A fitted model's guesses for known or invented materials

According to ML-r2SCAN+rVV10, AuK5O2Br2 (Pbam, #55) has an effective hole mass of 8 m0.
According to ML-r2SCAN+rVV10, the ThNd(01-18) surface (R3m, #160) has an E_surf of 1.2 J/m^2.
At the ML-r2SCAN level, a neutral C monovacancy in SrB2C2 (Cmc2_1, #36) (C-rich) shows a defect formation energy of 3.3 eV.
At the ML-r2SCAN+rVV10 level, Fd-3m LaPt2(100) on Fm-3m Rh(111) (remark: this method failed a lab check) shows a work of separation per unit area of 3.5 J/m^2.